crystal; theory; remark; barrier height for electrons going from the first layer to the second layer [eV]
interface of β-Ga2O3 with β-Al0.75In0.5Ga0.75O3, coherently strained to (010)-oriented β-In0.5Ga1.5O3; an ML model of a dielectric-dependent hybrid + spin-orbit coupling; this method failed a lab check; 0.1
interface of Sr0.5Ca0.5ZrO3 with AgNbO3, coherently strained to (001)-oriented SrTiO3; an ML model of a dielectric-dependent hybrid + spin-orbit coupling; this method failed a lab check; -2.6
interface of β-Al0.5In0.5GaO3 with β-(Al0.375Ga0.625)2O3, coherently strained to (010)-oriented β-Al1.25In0.5Ga0.25O3; an ML model of a dielectric-dependent hybrid + spin-orbit coupling; this method failed a lab check; 0.9
interface of PbZr0.25Ti0.75O3 with K0.5Na0.5SbO3, coherently strained to (001)-oriented KTaO3; an ML model of a dielectric-dependent hybrid + spin-orbit coupling; this method failed a lab check; -2.0